Ba5AcO6 (C2/m)
functional: ML-r2SCAN meta-GGA
K/G: 2.1

Sc$_{2}$AgS$_{4}$ (Fd$\bar{3}$m, #227)
functional: ML-r2SCAN meta-GGA
K/G: 4.7

MnAgTe$_{4}$ (P2/m, #10)
functional: ML-r2SCAN+rVV10
K/G: 2.1

AlNiTm (Pnma, #62)
functional: ML-r2SCAN meta-GGA
K/G: 2.7

NbGdSiN$_{4}$ (Cc, #9)
functional: ML-r2SCAN meta-GGA
K/G: 2.1

Ni$_{2}$O$_{5}$As (C2/c, #15)
functional: ML-r2SCAN+U
K/G: 2.0

Fe$_{3}$Ti$_{5}$N$_{5}$ (P$\bar{4}$2m, #111)
functional: ML-r2SCAN meta-GGA
K/G: 1.6

Al$_{2}$MnMgY$_{4}$ (R3m, #160)
functional: ML-r2SCAN meta-GGA
K/G: 1.6

KSe (P212121)
functional: ML-r2SCAN+rVV10
K/G: 1.9

Os2Ga3 (P-3m1)
functional: ML-r2SCAN meta-GGA
K/G: 3.0

Ga$_{6}$Hf$_{2}$Sc (P$\bar{3}$, #147)
functional: ML-r2SCAN meta-GGA
K/G: 1.9

SrY2In3 (P4/mmm)
functional: ML-r2SCAN meta-GGA
K/G: 2.2